A neutral vacant Te site (Va_Te) in KCu3Te2 (space group C2/m, #12) (Te-rich) was studied in ML-r²SCAN, where its formation energy equals 2.24 eV.
Within ML-r²SCAN, a neutral Sn vacancy in YSnScO5 (space group P31) (Sn-rich) is found to have a formation energy of 9.24 eV.